Estimated by a model fitted to DFT

Crystal  Method  Work of separation [J/m²]
rhombohedral Ni3S2 (21-31) grown on CsCl-type YbIn (111)  ML-predicted r2SCAN+rVV10  1.9